Output of a DFT surrogate for known or invented materials (not first-principles results):

crystalline Hf3TaC4 on amorphous HfO2 by ML-r2SCAN (remark: a learned potential made the glass; this method failed a lab check) => effective work function 4.08 eV
Ba1 Cu2 O3 (space group Cmmm) by ML-r2SCAN => average linear thermal expansivity at T = 300 K 11.8 ppm/K